crystal; symmetry; theory; shear modulus [GPa]
Ag3SbTe4; P-43m; ML-r²SCAN; 8.7